Rough figures, taken from calculations and perturbed at random

{"formula": "m-hafnium dioxide", "case": "Ti_Hf-Li_i", "xc": "approximate HSE06", "binding energy for neutral pair from neutral constituents (isolated defects minus complex) [eV]": 2.41}
{"formula": "4H-SiC", "sg": "P63mc", "case": "Mg on Si's site next to interstitial O", "xc": "approximate HSE06", "binding energy for neutral pair from neutral constituents (isolated defects minus complex) [eV]": 2.02}
{"formula": "quartz (silicon(IV) oxide)", "sg": "P3_221", "case": "Ge_Si-Ge_Si", "xc": "approximate HSE06", "remark": "Ge_Si–Ge_Si(-2) has rearranged away from the named sites; some electrons of Ge_Si–Ge_Si(-2) may be the host's own; the host may rearrange around Ge_Si–Ge_Si(-2)", "binding energy for (Ge_Si–Ge_Si)[−2] from Ge_Si[−1] + Ge_Si[−1] (isolated defects minus complex) [eV]": 0.38}
{"formula": "wurtzite GaN", "sg": "P63mc", "case": "Cd on Ga's site next to interstitial F", "xc": "approximate HSE06", "remark": "Cd_Ga–F_i can rearrange into a lower defect; F_i can rearrange into a lower defect", "binding energy for (Cd_Ga–F_i)[−2] from Cd_Ga[−1] + F_i[−1] (isolated defects minus complex) [eV]": 0.19}